Approximate values from a learned model for materials that may not exist (not first-principles results).

[ML-r²SCAN] amorphous Si75Al25 oxide (remark: a learned potential made the glass): energy of formation per atom = -2.94 eV per atom
[ML-r²SCAN] WIr3 on BeTe(001): interfacial energy = 1.72 J/m²
[ML-r²SCAN] CaAu6Ga [R-3m]: bulk modulus K = 98 GPa
[ML-r²SCAN] amorphous P75Al14Hf11 oxynitride with 14% N (remark: a learned potential made the glass): static relative permittivity εr = 5.76
[ML-HSE06] YbCr6S8 [R-3]: estimated energy gap = 0.14 eV
[ML-r²SCAN] amorphous SiO2/HfO2 with an oxide layer of Cs, at 3.6×10¹⁴ cations/cm² (remark: a learned potential made the glass; this method failed a lab check; the HfO2 is largely crystalline): threshold voltage shift = -2.185 V
[an ML model of a dielectric-dependent hybrid+SOC] AgNbO3–AgTaO3 heterointerface, pseudomorphic on Ba0.5Sr0.5Hf0.25Sn0.75O3(001) (remark: this method failed a lab check): Ec(AgTaO3) - Ec(AgNbO3) = 0.79 eV
[ML-r²SCAN] HfNi in contact with amorphous SiO2 (remark: a learned potential made the glass): rigid work of separation = 2.29 J/m²
[ML-r2SCAN with HSE06 band edges] TiNi on Si(111), with segregated Be (remark: this method failed a lab check): electron barrier height = 0.40 eV
[ML-r2SCAN+rVV10 with HSE06 band edges] Pm-3n Nb3Pt(100) on Pn-3m Cu2O(110) (remark: this method failed a lab check): electron barrier height = 0.74 eV
[ML-HSE06] Na2NiZn(PO4)2 [P212121]: estimated energy gap = 5.35 eV
[ML-r²SCAN] Nb7BRu4Pt10 [P-3m1]: estimated energy gap = 0.00 eV
[ML-r2SCAN with HSE06's shift] amorphous Sn53Ni25Ga22 oxide (remark: a learned potential made the glass; this method failed a lab check): estimated Tauc optical gap = 2.48 eV
[ML-HSE06] NbAg4SbO7 [P4/n]: high-frequency dielectric constant ε∞ = 4.92
[ML-r2SCAN+rVV10] amorphous Al-Sn-In-Ga-O (cation ratio Al:Sn:In:Ga = 39:32:21:8) (remark: a learned potential made the glass): modulus of elasticity = 133 GPa
[ML-r²SCAN] (010) Li7O3 surface [Pmmn]: surface formation energy = 0.54 J/m²